Estimates, from a fitted model

ML-estimated lattice parameter [ångströms]
Xe0.85O0.15 (Fm-3m, No. 225): 8.35
LuYO3 (P-3m1, No. 164): 6.015
SmTlTe2 (R-3m, No. 166): 4.471
AlEr3Ir (Pm-3m, No. 221): 8.23
GdGe12Pt4 (Im-3): 8.38
Fe1.17Ga1.83O4 (Fd-3m, No. 227): 8.24
Pd12P7Gd2 (P-6, No. 174): 9.64
Y8Sn3BrN25 (P6_3, No. 173): 7.40
EuSeBr (P4/nmm, No. 129): 4.863
BaIn2Hg4Te8 (F-43m, No. 216): 9.94
LuHfSb (I4/mmm): 4.107
Dy4MnGa12 (Im-3m, No. 229): 8.65
PrPt2Au4 (I4/mmm, No. 139): 6.36
TbTeBrO3 (P4/nmm, No. 129): 5.509
ZrTa1.96Nb0.04 (Fd-3m, No. 227): 6.75
Re0.73W0.27 (P63/mmc): 3.738
Ce5Sb3Br (P6_3/mcm, No. 193): 9.84
GaAgGe (P6_3mc, No. 186): 4.936
Sr2FeInSe5 (P63/mmc): 8.37
RbV3S2O12 (P6_3, No. 173): 7.93
La3CoGaO7 (P6_3, No. 173): 8.63
NiCu2Si2 (I4/mmm, No. 139): 3.681
Na3Bi9B8O27 (P-62m, No. 189): 9.67
GdBIr3 (P4mm, No. 99): 4.202